Surrogate-model predictions

Calculations on a vanadium interstitial next to a Mn interstitial in monoclinic zirconia in P2$_{1}$/c with ML-predicted DFT-HSE06 yield a pairing energy (positive = bound) for Mn$_{i}^{1-}$ + vanadium$_{i}^{1-}$ -> (Mn$_{i}$-vanadium$_{i}$)$^{2-}$ of 0.54 eV.